# Approximate values from a learned model for real and hypothetical materials

ML-DFT (r2SCAN) gives Cu5Rh in P-42m a minimum unscreened plasma energy over polarizations of 4.7 eV.
ML-DFT (r2SCAN) predicts that Y3Fe7Sn3Pd3 in Pna21, orthorhombic has a minimum unscreened plasma energy over polarizations of 1.8 eV.
ML-DFT (r2SCAN) predicts that Mg6Ca5Cu in Cmmm has a minimum unscreened plasma energy over polarizations of 4.5 eV.
ML-DFT (r2SCAN) predicts that SrOGe2 in Cmcm, orthorhombic has a minimum unscreened plasma energy over polarizations of 1.2 eV.
ML-DFT (r2SCAN) predicts that Ba3PdIn3 in C2/m, monoclinic has a minimum unscreened plasma energy over polarizations of 1.4 eV.
ML-DFT (r2SCAN) predicts that Ba6Ca3La5Pt8Rh2 in I4/mcm, tetragonal has a minimum unscreened plasma energy over polarizations of 1.7 eV.
ML-DFT (r2SCAN) predicts that La2Pd4Zn3 in Cmce, orthorhombic has a minimum unscreened plasma energy over polarizations of 2.3 eV.
ML-DFT (r2SCAN) predicts that V10HgPbSe5 in C2/c, monoclinic has a minimum unscreened plasma energy over polarizations of 0.9 eV.
ML-DFT (r2SCAN) predicts that Ti6Si3O2N in C2/m, monoclinic has a minimum unscreened plasma energy over polarizations of 2.3 eV.
ML-DFT (r2SCAN) gives Ba2Ni2Cu in P-3m1, trigonal a minimum unscreened plasma energy over polarizations of 2.2 eV.
ML-DFT (r2SCAN) predicts that Sc3Zn2In9 in Immm, orthorhombic has a minimum unscreened plasma energy over polarizations of 3.6 eV.
ML-DFT (r2SCAN) predicts that DyFe2B2 in I4/mmm, tetragonal has a minimum unscreened plasma energy over polarizations of 3.4 eV.
ML-DFT (r2SCAN) gives ZrFePd2 in I4/mmm, tetragonal a minimum unscreened plasma energy over polarizations of 4.1 eV.
ML-DFT (r2SCAN) predicts that ordered LaMg2.5Zn2.5 in I422, tetragonal has a minimum unscreened plasma energy over polarizations of 3.1 eV.
ML-DFT (r2SCAN) gives CaZrCu in Cmcm a minimum unscreened plasma energy over polarizations of 2.0 eV.
ML-DFT (r2SCAN) predicts that YPd4B in P6/mmm, hexagonal has a minimum unscreened plasma energy over polarizations of 3.2 eV.
ML-DFT (r2SCAN) gives YLa2Ge3 in P4/mmm, tetragonal a minimum unscreened plasma energy over polarizations of 2.6 eV.
ML-r2SCAN+rVV10 predicts that ScZrSb2 in R-3m has a minimum unscreened plasma energy over polarizations of 3.9 eV.
ML-r2SCAN+rVV10 predicts that Gd6AsP2Se3 in C2/m, monoclinic has a minimum unscreened plasma energy over polarizations of 3.1 eV.
ML-r2SCAN+rVV10 predicts that Cu2NiSe3 in P21/m, monoclinic has a minimum unscreened plasma energy over polarizations of 1.7 eV.
ML-DFT (r2SCAN) predicts that Ta5Ti10In2Cu3 in P3m1, trigonal has a minimum unscreened plasma energy over polarizations of 1.7 eV.
ML-DFT (r2SCAN) gives Cu2Au4YIn in R-3m, rhombohedral a minimum unscreened plasma energy over polarizations of 5.3 eV.
ML-DFT (r2SCAN) gives V4Ge in Cmmm a minimum unscreened plasma energy over polarizations of 2.8 eV.
ML-DFT (r2SCAN) gives TaCrGe4 in C2/m, monoclinic a minimum unscreened plasma energy over polarizations of 3.3 eV.